Estimated by a model fitted to DFT

[surrogate HSE06] zinc-blende GaSb in F-43m, oxygen atom occupying an antimony site beside chlorine on the antimony site: binding energy with pair and constituents neutral = 0.88 eV
[estimated HSE06] 4H-SiC, O in place of one C atom paired with a Fe_i interstitial: binding energy (Fermi level at the conduction band's bottom) = 1.35 eV
[surrogate HSE06] wurtzite ZnO, nearest-neighbor pair of substitutional yttrium on the zinc sublattice and nitrogen replacing an oxygen atom: binding energy evaluated at the valence band's top = -1.36 eV
[ML-HSE06] baddeleyite (ZrO2), nearest-neighbor pair of a manganese atom occupying a zirconium site and substitutional lanthanum on the zirconium sublattice: binding energy (positive if they attract) (between neutral defects) = 0.9 eV
[estimated HSE06] diamond, C_i interstitial next to a F_i interstitial: binding energy (positive if they attract) (between neutral defects) = 3.95 eV
[ML-predicted HSE06] cassiterite (SnO2), Mo on Sn's site next to interstitial C: neutral binding energy = 1.35 eV
[ML-HSE06] diamond cubic Si in Fd-3m, Zn_Si substitutional defect immediately neighbouring the Cl interstitial (remark: shallow levels aren't counted): transition level below conduction band (+1/0) = 0.94 eV
[ML-estimated r2SCAN] GaAs, Y interstitial, q = +3, zinc-blende: hopping barrier for long-range diffusion = 1.55 eV
[surrogate r2SCAN] zircon, ZrSiO4, S_O bound to a nearest-neighbour O vacancy carrying total charge +2: long-range migration barrier = 2.34 eV
[estimated HSE06] hexagonal La2O3, interstitially diffusing Au, q = +3: migration energy = 1.51 eV
[ML-predicted HSE06] α-SnO, Ag on Sn's site next to a vacancy of Sn: binding energy (positive if they attract) (Fermi level at the conduction band's bottom) = -0.01 eV
[ML-r2SCAN] AlN, Re substituting Al and migrating via a Al vacancy with charge +1, wurtzite: migration enthalpy = 3.24 eV
[surrogate HSE06] α-Al2O3, I_O-La_Al pair (remark: shallow levels aren't counted): transition level for +4/+3 relative to the VBM = 0.19 eV
[surrogate HSE06] wurtzite GaN in P63mc, barium substituting for gallium paired with a germanium atom occupying a gallium site: defect-pair binding energy for Ba_Ga(0) + Ge_Ga(+1) → Ba_Ga–Ge_Ga(+1) = 0.32 eV
[ML-estimated r2SCAN] InGaZnO4 in P2/m, interstitial As atom with charge +5, ordered crystalline: long-range migration barrier = 1.97 eV
[ML-estimated r2SCAN] ZnS in F-43m, interstitial Br atom carrying total charge -1, zinc-blende: kinetic barrier to long-range diffusion = 0.73 eV
[estimated HSE06] orthorhombic Si2N2O, Ta_Si-Li_i complex: stabilization energy of the pair in Ta_Si(+1) + Li_i(+1) → Ta_Si–Li_i(+2) = -0.47 eV
[surrogate HSE06] HfO2 in Pca21, C_O substitution beside an Ag atom occupying a Hf site: binding energy for all-neutral constituents = 7.7 eV
[ML-estimated HSE06] beta-Ga2O3 in C2/m, 1NN complex of Y occupying one Ga site with Ca substituting for Ga: binding energy in the neutral charge state = 0.09 eV
[ML-estimated r2SCAN] germanium, Se_Ge-V_Ge pair in the +1 charge state: migration energy = 1.41 eV
[estimated HSE06] bixbyite In2O3 in Ia-3, Al in place of one In atom next to Ca replacing an In atom (remark: shallow levels aren't counted): thermodynamic charge transition level (0/-1) from the valence band = 0.99 eV
[surrogate HSE06] 2H-MoS2 in P63/mmc, nearest-neighbor pair of a Zr_Mo substitution and a Sr atom occupying a Mo site: binding energy (positive if they attract) (Sr_Mo(0) + Zr_Mo(-2) + h⁺ → Sr_Mo–Zr_Mo(-1)) = 0.98 eV
[ML-HSE06] wurtzite BeO, niobium in place of one beryllium atom paired with silicon in place of one beryllium atom: binding energy with the Fermi level at the valence band's top = -4.98 eV
[ML-predicted HSE06] HfZrO4 in Pc, B on Zr's site next to Ga on Hf's site, an ordered alloy: fixed-charge binding energy for B_Zr(-1) + Ga_Hf(-1) → B_Zr–Ga_Hf(-2) = 0.29 eV